intermetallic Al8Fe2Ir3Au6 (P1, #1) | ML-r²SCAN | CIELAB lightness L*: 78.7
thallium palladium sulfide (TlPd2S2) (I4/mmm, #139) | ML-r²SCAN | CIELAB lightness L*: 68.4
Y2Al5Pd6Pt3Rh12 (P-4m2, #115) | ML-r²SCAN | CIELAB lightness L*: 82.9
Ba2SrZn3O8 (Immm) | ML-r²SCAN | CIELAB lightness L*: 48.9
TaTi5C4 (C2/m) | ML-r²SCAN | CIELAB lightness L*: 74.0
SrMn4Sb12 (Im-3) | ML-r²SCAN | CIELAB lightness L*: 81.0
intermetallic Mg4CuZn2 (R-3m, #166) | ML-r²SCAN | CIELAB lightness L*: 89.3
strontium zinc lead oxide (Sr4ZnPb3O12) (Im-3m, #229) | ML-r²SCAN | CIELAB lightness L*: 43.1
LaAlOTe2 (P4/nmm, #129) | ML-r2SCAN+rVV10 | CIELAB lightness L*: 62.3
intermetallic LaPd6Al (P4/mmm, #123) | ML-r²SCAN | CIELAB lightness L*: 78.7
TiGa2 (I4/mmm) | ML-r²SCAN | CIELAB lightness L*: 77.2
Eu3Dy2Sc5Si5Sn2 (R3m) | ML-r²SCAN | CIELAB lightness L*: 73.9
intermetallic Ca3Zn4Sn2 (C2/m, #12) | ML-r²SCAN | CIELAB lightness L*: 82.1
intermetallic MgTiPdIr (F-43m, #216) | ML-r²SCAN | CIELAB lightness L*: 74.7
iridium bismuth telluride (Ir3BiTe) (Pmc21, #26) | ML-r²SCAN | CIELAB lightness L*: 79.0
intermetallic Y5ZnAl4 (P4/mmm, #123) | ML-r²SCAN | CIELAB lightness L*: 81.8
intermetallic V4ZnRu3 (Pmmm, #47) | ML-r²SCAN | CIELAB lightness L*: 81.5
Mg16NbPd4Pt2W (C2/m, #12) | ML-r²SCAN | CIELAB lightness L*: 83.6
intermetallic YFeTc (P4/nmm, #129) | ML-r²SCAN | CIELAB lightness L*: 80.6
intermetallic BaCa2MgRu (P4/mmm, #123) | ML-r²SCAN | CIELAB lightness L*: 74.2
yttrium palladium antimonide (Y2PdSb6) (Cmmm, #65) | ML-r²SCAN | CIELAB lightness L*: 79.2
intermetallic La2Ir3Pt2Cu4 (Fmmm, #69) | ML-r²SCAN | CIELAB lightness L*: 81.4
Y3Sn11 (Immm) | ML-r²SCAN | CIELAB lightness L*: 86.6
Mn3Fe2CoNi3 (P4mm) | ML-r²SCAN | CIELAB lightness L*: 78.7